Estimated by a model fitted to DFT

3C-SiC, Al_Si substitutional defect next to an interstitial Cl atom / ML-predicted HSE06 / binding energy (positive if they attract) (Al_Si(-1) + Cl_i(+1) → Al_Si–Cl_i(0)): 1.07 eV